# Output of a DFT surrogate for materials that may not exist (not calculations)

glassy Ga₁₉As₁₀Se₄₂S₂₉ (at.%) | ML-r2SCAN+rVV10 (remark: a learned potential made the glass) | Young's modulus: 20.8 GPa
glassy (ZnO)₀.₅₁₉(WO₃)₀.₂₃₃(GeO₂)₀.₁₉(In₂O₃)₀.₀₅₈ | ML-r2SCAN+rVV10 (remark: a learned potential made the glass) | Young's modulus: 69 GPa